Al7Ca2Zn (P4mm, tetragonal) by ML-r²SCAN → predicted fundamental gap including spin–orbit effects 0.00 eV